Estimates, from a fitted model

# ML-estimated Debye temperature [K]; ML-estimated mean atomic volume [Å³]; ML-estimated modulus of rigidity [GPa]; ML-estimated bulk modulus [gigapascals]
EuCoGe4: 288 18.67 43.2 77
Cr(HO)3: 642 7.74 53 78
Gd2InPd11: 273 16.50 56 153
Yb4.96Nd0.04Pb3: 151 30.8 21.9 42.4
Mg5(Al2Se5)2: 254 23.2 21.2 42.3
Hf3Ir4Si4: 326 15.11 120 225
BaCa2As2: 247 32.5 22.8 35.5
Se3Co4Sn13: 260 21.3 43.3 86
Pd2NiMg2 (P63/mmc, hexagonal): 308 15.11 41.5 111
Yb2Te3: 167 31.7 20.3 48.1
TiP0.9Si0.1: 592 15.07 92 145
ZnC6: 599 9.58 103 138
Na3Fe2Br9: 142 29.1 6.5 14.9
K2AsO2 (Immm, orthorhombic): 269 20.7 14.4 27.1
RbC3H4Se3N3O: 178 16.60 5.7 11.1
C2CoNd: 457 13.03 79 155
Gd3In7Au2 (R-3m, rhombohedral): 197 23.5 33.2 71
Zr2CdGaPd2: 277 18.12 54 135
CaNi4In2Ge4: 313 16.60 48.2 100
Cs2NiAs2: 143 32.1 9.7 20.7
SmGa2Ru: 283 18.61 45.9 105
Sn2S8Mo4: 288 18.90 41.7 77
EuCu13 (Fm-3c, cubic): 311 13.21 48.0 121
F2 (P63/mmc, hexagonal): 156 15.11 3.49 3.87